# Surrogate-model predictions for possibly hypothetical materials (not first-principles results)

Calculations on Li2CdO2 (P21/c, monoclinic) with ML-HSE06, on the structure from r2SCAN yield an ion-clamped dielectric constant from the HSE06 hybrid functional of 3.6. With ML-r2SCAN, we obtain for LiCaO3 (Pnna, orthorhombic) a r2SCAN electronic dielectric constant of 3.1. With ML-r2SCAN+U and HSE06, we obtain for Ta3VCr3Pt3O20 (P42nm, tetragonal) a clamped-ion dielectric permittivity ε(∞) of 6.4. Calculations on Mg2MnO2(TlO3) (Pbam, orthorhombic) with ML-r2SCAN+U and HSE06 yield a clamped-ion dielectric permittivity ε(∞) of 4.5. With ML-r2SCAN and PBEsol+U, we obtain for La2Mg2O3Se2 (I4/mmm, tetragonal) a clamped-ion dielectric permittivity ε(∞) of 5.7. Calculations on AlPSe3Te (P1) with ML-HSE06 yield a clamped-ion dielectric permittivity ε(∞) of 6.5. With ML-r2SCAN, we obtain for Ca8Ti9W3O32 (Immm, orthorhombic) a r2SCAN electronic dielectric constant of 7.9. Calculations on SrCo2(VO4)2 (P-1) with ML-r2SCAN+U and HSE06 yield a clamped-ion dielectric permittivity ε(∞) of 3.9. Calculations on LiAs3O8 (C2/m) with ML-HSE06 yield a clamped-ion dielectric permittivity ε(∞) of 3.6. Calculations on Rb2Sr10In3H6O9F5 (P1, triclinic) with ML-r2SCAN yield a clamped-ion dielectric permittivity ε(∞) of 3.4. Calculations on ordered ZrMo0.5W1.5O8 (P21, monoclinic) with ML-r2SCAN yield a r2SCAN electronic dielectric constant of 3.9. Calculations on Tl2Nb3Cl9 (C2/m, monoclinic) with ML-r2SCAN+rVV10 and HSE06 yield a clamped-ion dielectric permittivity ε(∞) of 4.8. With ML-r2SCAN, we obtain for BiV3O9 (Pnma) a r2SCAN electronic dielectric constant of 4.8. Calculations on Dion–Jacobson layered perovskite RbCa2Nb3O10 with ML-HSE06 yield a clamped-ion dielectric permittivity ε(∞) of 3.9. Calculations on RhNbO4 (P21212, orthorhombic) with ML-r2SCAN yield a r2SCAN electronic dielectric constant of 9. With ML-HSE06, we obtain for Mn2Ni7Ge2O14 (P-1) a clamped-ion dielectric permittivity ε(∞) of 4.6. Calculations on RuSe2 (Pa-3) with ML-r2SCAN yield a r2SCAN electronic dielectric constant of 16. Calculations on TiTeO5 (P21/c, monoclinic) with ML-r2SCAN+U and HSE06 yield a clamped-ion dielectric permittivity ε(∞) of 4.5. Calculations on SeAs4S8 (Cmmm) with ML-HSE06 yield a clamped-ion dielectric permittivity ε(∞) of 7.5. With ML-HSE06, we obtain for Cs3TaTi2Nb2O13 (P3121, trigonal) a clamped-ion dielectric permittivity ε(∞) of 3.4. With ML-r2SCAN and PBEsol+U, we obtain for NdCrS3 (Pnma) a clamped-ion dielectric permittivity ε(∞) of 12. Calculations on Cu3Sn3ReGe2O9 (R3m, rhombohedral) with ML-r2SCANh yield a clamped-ion dielectric permittivity ε(∞) of 5.4. Calculations on Ge2Mo2O9 (P6222) with ML-HSE06, on the structure from r2SCAN+U yield a clamped-ion dielectric permittivity ε(∞) of 4.7. Calculations on LiAgSe (P4/mmm, tetragonal) with ML-r2SCAN yield a clamped-ion dielectric permittivity ε(∞) of 7.2. Calculations on Bi24O33(TaO4)2 (P222) with ML-r2SCAN yield a clamped-ion dielectric permittivity ε(∞) of 5.7. With ML-r2SCAN, we obtain for C17H12N2 (P-1) a r2SCAN electronic dielectric constant of 3.3. With ML-HSE06, we obtain for AlCo3O9 (C2/c, monoclinic) a clamped-ion dielectric permittivity ε(∞) of 6.4. Calculations on C6H7ClO4S (P212121) with ML-HSE06, on the structure from r2SCAN+rVV10 yield an ion-clamped dielectric constant from the HSE06 hybrid functional of 2.6. With ML-HSE06, we obtain for Y2NiO3F2 (Cccm, orthorhombic) a clamped-ion dielectric permittivity ε(∞) of 3.3. With ML-r2SCAN+U, we obtain for Cu2HfO3 (Pmmn) a clamped-ion dielectric permittivity ε(∞) of 5.5. Calculations on NbCuF7 (P21/c) with ML-r2SCAN yield a r2SCAN electronic dielectric constant of 2.6. Calculations on Gd2CCl2 (P-3m1, trigonal) with ML-r2SCAN+rVV10 and HSE06 yield a clamped-ion dielectric permittivity ε(∞) of 6.6.